Estimates, from a fitted model

% TaRh0.693Mg0.297: ML-estimated formation enthalpy = -0.41 eV/atom
ordered Sn0.5Si0.5O2 (I4_1/amd) sample notes — ML-estimated enthalpy of formation from the elements should be -2.50 eV/atom.
The ML-estimated enthalpy of formation from the elements of MgO4F is -1.4 eV/atom (room temperature).
Product: SrInPt2
ML-estimated formation enthalpy: -0.61 eV per atom
If I recall correctly, SmOF has an ML-estimated heat of formation of -4.25 eV/atom.
Quick answer: ClPrS has a room-temperature ML-estimated energy of formation of -2.5 eV per atom.
Right, the ML-estimated enthalpy of formation of RbKSe is -1.32 eV/atom.